Machine-learning estimates, not calculations

| formula | space group | case | method | result |
|---|---|---|---|---|
| HfZrO4 | Pc | Mg on Zr's site next to interstitial Hf, an ordered alloy | surrogate HSE06 | binding energy (positive if they attract) (Mg_Zr(-2) + Hf_i(+1) → Mg_Zr–Hf_i(-1)) 0.96 eV |
| monoclinic HfO2 | P21/c | Li on Hf's site next to interstitial Cu | surrogate HSE06 | binding energy (positive if they attract) (Li_Hf(-2) + Cu_i(+2) → Li_Hf–Cu_i(0)) 2.95 eV |
| alpha-BeO | - | Cl_O–Na_Be complex | estimated HSE06 | binding energy (positive if they attract) (Cl_O(+2) + Na_Be(+1) → Cl_O–Na_Be(+3)) 1.34 eV |
| 4H-SiC | #186 | v_C–Liᵢ complex | ML-estimated HSE06 | binding energy (positive if they attract) (between neutral defects) 2.78 eV |
| monoclinic ZrO₂ | - | In_Zr–Sn_Zr complex | ML-predicted HSE06 | binding energy (positive if they attract) (In_Zr(-1) + Sn_Zr(-2) → In_Zr–Sn_Zr(-3)) -0.18 eV |
| wurtzite AlN | - | Cd_Al–Se_N complex | ML-predicted HSE06 | binding energy (positive if they attract) (Cd_Al(+1) + Se_N(+3) → Cd_Al–Se_N(+4)) 1.57 eV |
| rutile GeO₂ | #136 | Mg_Ge–Clᵢ complex | surrogate HSE06 | binding energy (positive if they attract) (Mg_Ge(0) + Cl_i(+1) → Mg_Ge–Cl_i(+1)) 1.69 eV |
| BN | F-43m | Br on N's site next to Cl on N's site | estimated HSE06 | binding energy (positive if they attract) (Br_N(0) + Cl_N(+2) → Br_N–Cl_N(+2)) 0.31 eV |
| rhombohedral perovskite LaAlO₃ | - | I_O–Hᵢ complex | ML-predicted HSE06 | binding energy (positive if they attract) (Fermi level at the conduction band's bottom) 0.55 eV |
| bixbyite In₂O₃ | #206 | Mn_In–P_O complex | ML-HSE06 | binding energy (positive if they attract) (Mn_In(0) + P_O(+5) → Mn_In–P_O(+5)) 0.91 eV |
| 2H-MoS2 | P63/mmc | N on S's site next to interstitial F | estimated HSE06 | binding energy (positive if they attract) (N_S(-1) + F_i(-1) → N_S–F_i(-2)) -0.14 eV |
| ZB GaAs | - | B_Ga–Hf_Ga complex | surrogate HSE06 | binding energy (positive if they attract) (B_Ga(0) + Hf_Ga(+1) → B_Ga–Hf_Ga(+1)) 0.03 eV |
| c-Si | - | Pt_Si–Beᵢ complex | ML-predicted HSE06 | binding energy (positive if they attract) (Pt_Si(0) + Be_i(+2) → Pt_Si–Be_i(+2)) 0.72 eV |
| alpha-quartz SiO2 | P3221 | Mg on Si's site next to interstitial O | estimated HSE06 | binding energy (positive if they attract) (Fermi level at the valence band's top) 2.57 eV |
| InGaZnO₄ | #10 | B_In–Ti_In complex, chemically ordered alloy | surrogate HSE06 | binding energy (positive if they attract) (Fermi level at the conduction band's bottom) 0.16 eV |
| wurtzite GaN | P63mc | Fe on Ga's site next to Mo on Ga's site | estimated HSE06 | binding energy (positive if they attract) (Fe_Ga(0) + Mo_Ga(0) → Fe_Ga–Mo_Ga(0)) 0.48 eV |